# A fitted model's guesses for real and hypothetical materials

Calculations on R-3m Sr2NBr(10-14) on Fm-3m SrTe(100) with ML-r2SCAN+rVV10 with HSE06 band edges yield a valence band offset of the film with respect to the substrate of 0.04 eV. Calculations on Sb4Si3O12 (space group I-43d) with ML-DFT-r2SCAN yield a predicted electronic band gap of 4.53 eV. With ML-DFT-HSE06, we obtain for TlTbZnTe3 (space group Cmcm) (remark: 4f levels left out) a predicted electronic band gap of 1.70 eV. Calculations on Cs<sub>5</sub>CaNi<sub>4</sub>F<sub>15</sub> (space group P6<sub>3</sub>/mmc, #194) (at 300 K) with ML-r2SCAN+U yield a κ<sub>lat</sub> without phonon-isotope scattering of 1.49 W/(m K). With ML-r2SCAN and PBEsol+U, we obtain for Ag<sub>16</sub>Ga<sub>7</sub>B<sub>8</sub>AsS<sub>32</sub> (space group I-4, #82) a static dielectric constant of 11.5. With ML-r2SCAN+U, we obtain for YZn(SeO<sub>4</sub>)(OH)<sub>3</sub> (space group Pnma, #62) an enthalpy of formation of -1.75 eV atom⁻¹. With ML-r2SCAN+rVV10 with HSE06 band edges, we obtain for an Al (110) (Fm-3m) contact to AgCoO<sub>2</sub> (0001) (P6<sub>3</sub>/mmc) (remark: this method failed a lab check) an electron barrier height of 1.32 eV. Calculations on the (100) SrTeS3 surface (space group Pnma, No. 62) with ML-DFT-r2SCAN yield a surface energy of 0.28 J m⁻².